Calculated results with some random noise added

When nickel interstitial migration in wurtzite gallium mononitride (space group P63mc, hexagonal) (q = +2, unpaired electrons: 2) is calculated with approximate r2SCAN, the migration barrier in the (0 0 1) plane is 1.61 eV.
We ran approximate HSE06 on a tantalum substitutional on hafnium paired with a nitrogen substitutional on oxygen in m-hafnium(IV) oxide and found that its binding energy E_b (isolated defects minus complex) for N_O^{-} + Ta_Hf^{0} -> (N_O-Ta_Hf)^{-} is -0.06 eV.